* PdCa3 (P4/nmm, No. 129): ML-r2SCAN predicted energy band gap 0.00 eV
* Al, dilute limit of Sn doping: ML-r2SCAN solution energy referenced to the solute's elemental chemical potential 1.14 eV